# Properties predicted by machine learning (not first-principles results)

ML-DFT-r2SCAN run on hexagonal InNiY [P-62m] finished: unscreened intraband plasma energy = 3.77 eV
ML-DFT-r2SCAN run on orthorhombic Pd4Sr3Ge4 [Immm] finished: unscreened intraband plasma energy = 3.94 eV
ML-DFT-r2SCAN run on orthorhombic InNi5Mg6 [Immm] finished: unscreened intraband plasma energy = 5.45 eV
ML-DFT-r2SCAN run on tetragonal Ru5Co2HfB2 [P4/mbm] finished: unscreened intraband plasma energy = 3.33 eV
ML-DFT-r2SCAN run on monoclinic Cu2Mg3Sr2 [C2/m] finished: unscreened intraband plasma energy = 4.53 eV
ML-DFT-r2SCAN run on tetragonal La2P8PdRhO5 [P-4m2] finished: unscreened intraband plasma energy = 2.27 eV
ML-DFT-r2SCAN run on tetragonal GaIn5Sb [P4/mmm] finished: unscreened intraband plasma energy = 7.41 eV
ML-DFT-r2SCAN run on orthorhombic MgIrCa3 [Fmmm] finished: unscreened intraband plasma energy = 3.71 eV
ML-DFT-r2SCAN run on tetragonal Al2AgY3 [P4/mmm] finished: unscreened intraband plasma energy = 3.18 eV
ML-DFT-r2SCAN run on orthorhombic Mn2Ge [Fmmm] finished: unscreened intraband plasma energy = 3.00 eV
ML-DFT-r2SCAN run on trigonal Ni2Cu3 [P-3m1] finished: unscreened intraband plasma energy = 6.27 eV
ML-DFT-r2SCAN run on Y3FeSe [P21/m] finished: unscreened intraband plasma energy = 1.76 eV
ML-DFT-r2SCAN run on orthorhombic Y14ScZn14Si7Ir [Cmmm] finished: unscreened intraband plasma energy = 2.05 eV
ML-DFT-r2SCAN run on orthorhombic Al6CuRh5 [Immm] finished: unscreened intraband plasma energy = 4.36 eV
ML-DFT-r2SCAN run on tetragonal Zn5AgMg4 [P4/mmm] finished: unscreened intraband plasma energy = 7.80 eV
ML-DFT-r2SCAN run on cubic Ni4CrZr [F-43m] finished: unscreened intraband plasma energy = 2.79 eV
ML-DFT-r2SCAN run on tetragonal Cr5AlV4 [P4/mmm] finished: unscreened intraband plasma energy = 4.09 eV
ML-DFT-r2SCAN run on orthorhombic Ir3Nb2B5 [Imm2] finished: unscreened intraband plasma energy = 3.96 eV
ML-DFT-r2SCAN run on tetragonal Zn2CoTa [P4mm] finished: unscreened intraband plasma energy = 4.63 eV
ML-DFT-r2SCAN run on ZrRuP2 [P63/mmc] finished: unscreened intraband plasma energy = 3.31 eV
ML-DFT-r2SCAN run on hexagonal BiPdDy [P-62m] finished: unscreened intraband plasma energy = 1.51 eV
ML-DFT-r2SCAN run on Te2Mo5Pd30Pt3 [Cm] finished: unscreened intraband plasma energy = 2.34 eV
ML-DFT-r2SCAN run on tetragonal Mo6MgCa [P4/mmm] finished: unscreened intraband plasma energy = 3.99 eV
ML-DFT-r2SCAN run on triclinic PtHf4Si5 [P-1] finished: unscreened intraband plasma energy = 2.79 eV
ML-DFT-r2SCAN run on orthorhombic Al4La7Ge6 [Cmmm] finished: unscreened intraband plasma energy = 1.95 eV
ML-r2SCAN+rVV10 run on tetragonal GaCuBaP [P4/nmm] finished: unscreened intraband plasma energy = 4.43 eV
ML-DFT-r2SCAN run on tetragonal Sn4GdMg3Sr2 [P-4m2] finished: unscreened intraband plasma energy = 3.58 eV
ML-DFT-r2SCAN run on rhombohedral Pd10Cu3Ga36Y9 [R3m] finished: unscreened intraband plasma energy = 3.33 eV
ML-DFT-r2SCAN run on hexagonal ZnAuRu [P-62m] finished: unscreened intraband plasma energy = 4.46 eV
ML-r2SCAN+rVV10 run on RaMg3Bi2 [C2/m] finished: unscreened intraband plasma energy = 2.05 eV
ML-DFT-r2SCAN run on orthorhombic Y5Li6Se2O4 [Fdd2] finished: unscreened intraband plasma energy = 1.88 eV
ML-r2SCAN+rVV10 run on BaZrBi2 [R-3m] finished: unscreened intraband plasma energy = 2.20 eV